crystalline Au3Ta on amorphous HfO2 with 4.5 O/nm² between them by ML-r2SCAN (remark: a learned potential made the glass) => unrelaxed work of adhesion 3.4 J m⁻²
CuSiO3 [P-31c, no. 163] by ML-r2SCAN => estimated electronic band gap 1.5 eV